Cu2CdGeSe2S2 in Fmm2, no. 42, Mg_Cu by ML-HSE06 (remark: further charges may be stable) -> (+1/0) charge transition level above the VBM 1.2 eV
ScAs3Se6 in Cm, no. 8, Mn_Sc by ML-DD-RSH-CAM (remark: further charges may be stable) -> (+1/0) charge transition level above the VBM 0.0 eV